Estimates, from a fitted model

# ML-estimated thermal conductivity [W m⁻¹ K⁻¹]; ML-estimated polycrystalline shear modulus [GPa]; ML-estimated energy of formation [eV atom⁻¹]
Ag5 Cd8 Rb1 Se2 Te9: 0.44, 13.1, -0.45
Pb$_{0.87}$Sn$_{0.13}$S: 0.9, 27.4, -0.50
Sr6NdHf2B3O16: 1.6, 50.0, -3.37
Ba3 Na1 O6 Ta1 (#167): 1.1, 44.0, -3.02
Fe5 In3 O12: 8, 67, -1.77
La$_{5}$Ni$_{1.95}$Ir$_{0.05}$Hg$_{3}$ (#63): 4.6, 16.7, -0.46
Na1 Te2 Tm1 (#113): 1.6, 19.9, -1.45
Sr$_{0.11}$Ca$_{0.89}$F$_{2}$: 5.0, 40.3, -4.24